Estimates for ideal, clean interfaces

compound	theory	remark	work of separation [J m-2]
orthorhombic Ni2Si(001)/cubic CaO(100)	surrogate r²SCAN+rVV10	this method failed a lab check: work of separation	1.04
cubic Laves phase ScNi2(110)/cubic Ir(100)	surrogate r²SCAN+rVV10	-	5.32
cubic MgSe(100)/hexagonal CaP(10-10)	surrogate r²SCAN+rVV10	-	1.01
MAX-phase Ti2GaN(0001)/cubic Ba2MgWO6(111)	surrogate r²SCAN+rVV10	this method failed a lab check: work of separation	1.91
tetragonal Cr5B3(112)/rhombohedral CaUO4(01-12)	surrogate r²SCAN+rVV10	this method failed a lab check: work of separation	2.77
B2 ThTe(100)/cubic Laves phase LuIr2(100)	surrogate r²SCAN+rVV10	-	4.56
cubic LaMg2(100)/orthorhombic TiSi(001)	surrogate r²SCAN+rVV10	-	2.27
cubic SrMg(110)/hexagonal Zr5Al3C(10-10)	surrogate r²SCAN+rVV10	-	1.94
orthorhombic BaPd(010)/orthorhombic YSi(111)	surrogate r²SCAN+rVV10	-	0.99
Mo(110)/Si-ended Ti3SiC2(0001) (312 MAX structure)	surrogate r²SCAN+rVV10	this method has passed no lab check, and failed one on pairs that react	4.69
Pm-3m LaZn(110) on C2/m Pt3Si(110)	surrogate r²SCAN+rVV10	-	3.36
Fd-3m MgCu2(111) on Im-3m Nb(110)	surrogate r²SCAN+rVV10	-	3.47
body-centered cubic Li(110)/hexagonal WC(10-11)	surrogate r²SCAN+rVV10	-	2.14
orthorhombic MoO3(100)/trigonal Si3N4(10-10)	surrogate r²SCAN+rVV10	-	1.64
tetragonal Mo3B2(201)/tetragonal TiH2(112)	surrogate r²SCAN+rVV10	-	3.15
delafossite PtCoO2(01-12)/hexagonal Y5Ge3(10-10)	surrogate r²SCAN+rVV10	-	3.48